Task: estimate the ML-GGA-PBEsol result for Rb3Hf23H10N20 (space group P-3m1, No. 164).
Answer: shear modulus 68 GPa